crystal  symmetry  functional  clamped-ion dielectric permittivity ε(∞)
Mg4Be2Zn6Hg3Te15  Cc  ML-r²SCAN and r²SCAN+rVV10  7.6
FeTe$_{2}$  Pnnm  ML-HSE06  16